Machine-learning estimates, not calculations

Fm-3m LuS(100) on Pnma YCrO3(001) was studied in ML-estimated r²SCAN+rVV10 (remark: this method failed a lab check: work of separation), where its W_sep equals 2.4 J/m^2.

Within ML-estimated r²SCAN+rVV10, NbIr3 (110) on a TaMoN (001) substrate is found to have a W_sep of 2.99 J/m^2.

Within ML-estimated r²SCAN+rVV10, TaB (101) with a CuPd (110) overlayer (remark: this method has passed no lab check, and failed one on pairs that react) is found to have a W_sep of 3.83 J/m^2.

Ir3Si4 (100) on a RbDyO2 (10-14) substrate was studied in ML-estimated r²SCAN+rVV10 (remark: this method failed a lab check: work of separation), where its W_sep equals 1.27 J/m^2.

P63/mmc Ho(10-10) on Pnma Ni2Ge(100) was studied in ML-estimated r²SCAN+rVV10, where its W_sep equals 3.34 J/m^2.

Sc5Ge3 (10-10) on a RaF2 (111) substrate was studied in ML-estimated r²SCAN+rVV10 (remark: this method failed a lab check: work of separation), where its W_sep equals 1.29 J/m^2.

Ce(111) on MoB2(01−12) (rhombohedral MoB2 structure) was studied in ML-estimated r²SCAN+rVV10 (remark: this method has passed no lab check, and failed one on pairs that react), where its W_sep equals 3.66 J/m^2.

Within ML-estimated r²SCAN+rVV10, Be (0001) on a SrN2O6 (110) substrate (remark: this method failed a lab check: work of separation) is found to have a W_sep of 1.29 J/m^2.

P63/m Nb3Te4(10-10) on Pm-3m HoTl(100) was studied in ML-estimated r²SCAN+rVV10, where its W_sep equals 2.18 J/m^2.

Within ML-estimated r²SCAN+rVV10, Im-3m W(111) on I4/mmm Bi2O2Te(101) (remark: this method failed a lab check: work of separation) is found to have a W_sep of 2.41 J/m^2.

TaMoN (001) on a Rb2TeCl6 (100) substrate was studied in ML-estimated r²SCAN+rVV10 (remark: this method failed a lab check: work of separation), where its W_sep equals 0.48 J/m^2.

Within ML-estimated r²SCAN+rVV10, B13C2 (01-15) on a TiRu (100) substrate is found to have a W_sep of 4.57 J/m^2.

Within ML-estimated r²SCAN+rVV10, Fm-3m Pb(100) on P42/mnm RuIn3(001) (remark: this method failed a lab check: work of separation) is found to have a W_sep of 1.28 J/m^2.

LiF (100) on an AuBr (001) substrate was studied in ML-estimated r²SCAN+rVV10, where its W_sep equals 0.19 J/m^2.

RbDyS2 (10-11) on an AlN (10-10) substrate was studied in ML-estimated r²SCAN+rVV10, where its W_sep equals 0.84 J/m^2.

Within ML-estimated r²SCAN+rVV10, CaS (100) on a LaP (100) substrate is found to have a W_sep of 0.47 J/m^2.

SiO2 (101) (I-42d) on a BaAgSb (0001) substrate was studied in ML-estimated r²SCAN+rVV10, where its W_sep equals 1.71 J/m^2.

Within ML-estimated r²SCAN+rVV10, CuGaS2 (110) on a GdAlO3 (001) substrate is found to have a W_sep of 1.44 J/m^2.

YB2 (10-11) on a NbRh3 (111) substrate was studied in ML-estimated r²SCAN+rVV10, where its W_sep equals 3.82 J/m^2.

Within ML-estimated r²SCAN+rVV10, Sm (0001) on a trigonal SiO2 (01-11) substrate (remark: this method failed a lab check: work of separation) is found to have a W_sep of 2.1 J/m^2.

Within ML-estimated r²SCAN+rVV10, KSmS2 (0001) on a CrSBr (001) substrate is found to have a W_sep of 0.23 J/m^2.

Within ML-estimated r²SCAN+rVV10, I4/mcm CuAl2(101) on Pm-3m ScPd3(100) is found to have a W_sep of 3.67 J/m^2.

Ir(001) on TiSi2(111) (C54 structure) was studied in ML-estimated r²SCAN+rVV10 (remark: this method has passed no lab check, and failed one on pairs that react), where its W_sep equals 5.14 J/m^2.

Ti2AlC (0001) on a Ru (10-10) substrate was studied in ML-estimated r²SCAN+rVV10, where its W_sep equals 5.8 J/m^2.

F-43m LiZnN(110) on R-3 Ba2BiSbO6(10-14) was studied in ML-estimated r²SCAN+rVV10, where its W_sep equals 1.8 J/m^2.

baddeleyite-type HfO2 (−111) with a Li (110) overlayer was studied in ML-estimated r²SCAN+rVV10 (remark: this method failed a lab check: a work of adhesion's change between two substrates), where its W_sep equals 1.27 J/m^2.

Within ML-estimated r²SCAN+rVV10, P63/mmc Mg(0001) on P4/mmm FePd(101) is found to have a W_sep of 2.8 J/m^2.

Within ML-estimated r²SCAN+rVV10, P63/mmc Ti2GaC(0001) on R-3c LaAlO3(10-11) (remark: this method failed a lab check: work of separation) is found to have a W_sep of 2.26 J/m^2.

V3B2 (110) on an Ir3Si (110) substrate was studied in ML-estimated r²SCAN+rVV10, where its W_sep equals 6.56 J/m^2.

Within ML-estimated r²SCAN+rVV10, YB6 (111) on a ZrTe2 (0001) substrate is found to have a W_sep of 0.52 J/m^2.

TiB2 (0001) on a SnO (001) substrate was studied in ML-estimated r²SCAN+rVV10 (remark: this method failed a lab check: work of separation), where its W_sep equals 1.9 J/m^2.

Within ML-estimated r²SCAN+rVV10, LaS (100) on a V (110) substrate is found to have a W_sep of 2.12 J/m^2.